Predictions of a model fitted to DFT for possibly hypothetical materials (not simulated directly).

- Ga0.6875In0.3125As/AlAs heterojunction, pseudomorphic on InP(001): ML-HSE06 + SOC (remark: this method failed a lab check) conduction-band edge of AlAs above that of In0.3125Ga0.6875As 0.58 eV
- fcc copper, Ti at infinite dilution: ML-r2SCAN E_sol relative to the pure solute element 0.26 eV
- Zn(0001) on BeO(11−20) (wurtzite structure): ML-r2SCAN+rVV10 (remark: this method failed a lab check) work of interfacial separation per unit area 0.40 J m-2
- FeLiSiO4 (Pc): ML-HSE06 ε_∞ 2.88
- plutonium tribromide (PuBr3) (C2/m), (001) surface: ML-r2SCAN+rVV10 E_vac − E_VBM 6.13 eV
- lithium nitridovanadate (Li7VN4) (P4_2/nmc): ML-r2SCAN ΔH_f -0.91 eV/atom
- Cmcm LaRh(010) on P-4m2 CdZnTe2(001) [zincblende (100)]: ML-r2SCAN+rVV10 (remark: this method failed a lab check) interface separation energy 1.42 J m-2
- ZrAg2TeS2 (Imm2): ML-r2SCAN and r2SCAN+rVV10 ε_∞ 8.9
- rubidium tantalate (RbTaO3) (R3c): ML-r2SCAN ε_∞ 4.49
- TiCdN2 (Pna2_1): ML-r2SCAN predicted band gap E_g 2.30 eV
- amorphous Te44Se31Si25: an ML model of a learned potential mass density ρ_m 4.04 g/cm3
- Sc3CsO5 (R32): ML-r2SCAN B_0 109 GPa